Tm3Ti3AlGaN5 (space group P1), (120) surface / an ML model of the study of adsorption in HSE06+D4 (starting from r²SCAN's structures) / E_ads(Cl) from HSE06+D4 -2.7 eV
AgAu₇Al₂ (space group I4/mmm, tetragonal), (100) facet / an ML model of the study of adsorption in HSE06 (starting from r²SCAN's structures) / hybrid-DFT (HSE06) adsorption energy for *Cl -1.2 eV
W₃Pt₁₁ (space group Cm, monoclinic), (001) facet / ML-r2SCAN meta-GGA / *NH₂ adsorption energy ΔE from r2SCAN -0.4 eV
Mg₂WB₆ (space group P6/mmm, hexagonal), (0001) facet / an ML model of the study of adsorption in HSE06+D4 (starting from r²SCAN's structures) / E_ads(S) from HSE06+D4 -2.3 eV
Zn4SeS3 (space group P-43m), (221) surface / an ML model of the study of adsorption in HSE06+D4 (starting from r²SCAN's structures) / E_ads(S) from HSE06+D4 0.7 eV
Ni₈RuPt₂ (space group P1̄, triclinic), (012̄) facet / an ML model of the study of adsorption in HSE06 (starting from r²SCAN's structures) / CO adsorption energy (HSE06) -2.0 eV
PbAu₂Ag (space group Fm3̄m, cubic), (110) facet / an ML model of the study of adsorption in HSE06 (starting from r²SCAN's structures) / H₂O adsorption energy (HSE06) -0.2 eV
PrPdTi (space group Pnma, orthorhombic), (101) facet / ML-RPBE / hydrogen adsorption energy calculated with the RPBE functional -0.8 eV
Pd14AgZn (space group Amm2), (010) surface / ML-r2SCAN meta-GGA / adsorption energy E_ads of Cl at the r2SCAN level -1.1 eV
MgSiSbP (space group I2₁2₁2₁, orthorhombic), (102) facet / ML-RPBE / oxygen adsorption energy calculated with the RPBE functional -0.6 eV
Y₂Co₃Os (space group P6₃/mmc, hexagonal), (101̄0) facet / an ML model of the study of adsorption in HSE06 (starting from r²SCAN's structures) / hybrid-DFT (HSE06) adsorption energy for *H -1.0 eV
CoCu₁₀Si (space group I4/mmm, tetragonal), (112) facet / ML-RPBE / hydrogen adsorption energy calculated with the RPBE functional -0.3 eV